ML estimates.

ML-r²SCAN+rVV10 shifted to the HSE06 gap gives Au3TaSe4 [P-43m, no. 215] a photon energy at which the direct absorption coefficient reaches 1 μm⁻¹ of 1.70 eV.

ML-r²SCAN+rVV10 shifted to the HSE06 gap gives C10H22Cl2CuN2O8S2 [P-1, no. 2] a photon energy at which the direct absorption coefficient reaches 1 μm⁻¹ of 4.72 eV.

ML-r²SCAN shifted to the HSE06 gap gives Cs3HSe2O8 [C2/c, no. 15] a photon energy at which the direct absorption coefficient reaches 1 μm⁻¹ of 6.74 eV.

ML-r²SCAN+rVV10 shifted to the HSE06 gap gives TiPb6F16 [C2/c, no. 15] a photon energy at which the direct absorption coefficient reaches 1 μm⁻¹ of 4.91 eV.